{"formula": "junction between β-AlGaO₃ and β-Al₀.₅In₀.₂₅Ga₁.₂₅O₃ on β-AlGaO₃(001)", "xc": "an ML model of a dielectric-dependent hybrid + spin-orbit coupling", "remark": "this method failed a lab check", "hole barrier from β-AlGaO₃ into β-Al₀.₅In₀.₂₅Ga₁.₂₅O₃ [eV]": -0.24}
{"formula": "NaGeS", "sg": "P4/nmm", "case": "neutral S vacancy, S-rich", "xc": "ML-r2SCAN", "formation energy E_f [eV]": 2.32}
{"formula": "(20-1) PdCuF₄ surface", "sg": "No. 12", "case": "from the bulk band edges", "xc": "ML-r2SCAN", "valence band maximum below the vacuum level [eV]": 6.96}
{"formula": "(11-20) Sn₆PdSr₂ surface", "sg": "No. 164", "xc": "ML-r2SCAN", "surface energy per unit area [J/m²]": 0.50}
{"formula": "GdB₃N₄", "sg": "No. 6", "case": "N antisite on the B site (N_B)", "xc": "ML-HSE06", "remark": "further charges may be stable", "E(+1/0) - E_VBM [eV]": 1.44}
{"formula": "Ca₄GeN₄", "sg": "No. 2", "xc": "ML-r2SCAN", "bulk modulus B_0 [GPa]": 96}
{"formula": "amorphous Fe₁₇Ge₁₇Se₆₆", "xc": "ML-r²SCAN+rVV10", "remark": "a learned potential made the glass", "energy of formation from the elements [eV per atom]": -0.27}
{"formula": "(331) MgSiF₆ surface", "sg": "No. 225", "xc": "ML-r2SCAN", "valence band maximum below the vacuum level [eV]": 9.89}
{"formula": "Te4O", "sg": "P3121", "xc": "ML-r²SCAN+rVV10", "estimated band gap [eV]": 0.52}
{"formula": "single-layer Bi₂Te₃/ZrC(100)", "xc": "ML-r²SCAN+rVV10", "work per unit area to rigidly separate the interface [J/m²]": 0.51}
{"formula": "In0.5Ga0.5As0.25P0.75/In0.625Al0.125Ga0.25As on InP(001)", "xc": "ML-HSE06 + spin-orbit coupling", "remark": "this method failed a lab check", "hole barrier from In₀.₅Ga₀.₅As₀.₂₅P₀.₇₅ into In₀.₆₂₅Al₀.₁₂₅Ga₀.₂₅As [eV]": -0.14}
{"formula": "amorphous Si56Ge21Pb17Ba6 oxide", "xc": "ML-r²SCAN+rVV10", "remark": "a learned potential made the glass", "energy of formation from the elements [eV per atom]": -2.55}
{"formula": "Nb₃Sr₃KO₁₁", "sg": "No. 186", "xc": "ML-r²SCAN+rVV10", "shear modulus μ [GPa]": 48.3}
{"formula": "C₁₂H₁₇ClN₄O", "sg": "No. 2", "xc": "ML-r²SCAN+rVV10", "CBM effective mass [m_e]": 6.8}
{"formula": "GaInBa₃N₄", "sg": "No. 12", "xc": "ML-r2SCAN", "ΔE_f [eV per atom]": -0.56}
{"formula": "a-Dy₂O₃/single-layer WSe₂", "xc": "ML-r²SCAN with hybrid band edges", "remark": "a learned potential made the glass; this method failed a lab check; 4f levels left out", "conduction band offset (CBO, Dy₂O₃ relative to WSe₂) [eV]": 2.51}